magnesium plutonium nitride (Mg₆PuN₂) (space group C2/m), neutral vacancy on the nitrogen sublattice, N-rich by ML-r²SCAN => E$_{form}$ 3.10 eV
CuHgS$_4$ (space group P$\bar{4}$, no. 81), V$_{Hg}$ (q = 0), Hg-rich by ML-r²SCAN => E$_{form}$ 1.13 eV
Ba$_5$Rh$_2$Pd$_2$Ge$_4$H$_5$F (space group I$\bar{4}$m2, no. 119), V$_{H}$ (q = 0), H-rich by ML-r²SCAN => E$_{form}$ 0.77 eV
CsSi$_3$Sn$_3$Te$_{10}$As (space group Imm2, no. 44), V$_{Si}$ (q = 0), Si-rich by ML-r2SCAN+rVV10 => E$_{form}$ 1.24 eV
In$_2$CaRhO$_6$ (space group P2$_1$/c, no. 14), V$_{In}$ (q = 0), In-rich by ML-r²SCAN => E$_{form}$ 5.60 eV
MnSiTe3 (space group P21/c), neutral Mn vacancy, Mn-rich by ML-r2SCAN+U => E$_{form}$ 1.85 eV
Mn$_4$GaCo$_8$Pd (space group P3m1, no. 156), V$_{Mn}$ (q = 0), Mn-rich by ML-r²SCAN => E$_{form}$ 1.54 eV
Ca$_3$Ba$_2$Te$_4$ (space group R$\bar{3}$m, no. 166), V$_{Ca}$ (q = 0), Ca-rich by ML-r²SCAN => E$_{form}$ 0.99 eV